Estimates, from a fitted model

For each compound: ML-estimated band gap [eV]; ML-estimated highest phonon frequency [cm⁻¹]
Dy<sub>4</sub>TiS<sub>3.8</sub>W<sub>0.2</sub>O<sub>4</sub>, 0.73 608
CGeN<sub>2</sub>, 3.29 1726
K<sub>0.8</sub>Rb<sub>0.2</sub>Sb<sub>5</sub>S<sub>8</sub>, 1.68 340
RbSb(AsSe<sub>3</sub>)<sub>2</sub>, 1.47 290
Mg(BiB<sub>3</sub>)<sub>2</sub>, 1.06 1104
Cu<sub>2</sub>GeSe<sub>2.3</sub>S<sub>0.7</sub>, 1.12 355
K<sub>6</sub>Ta<sub>0.37</sub>Nb<sub>3.63</sub>S<sub>25</sub>, 1.95 529
Nd3CuGeSe7, 1.87 270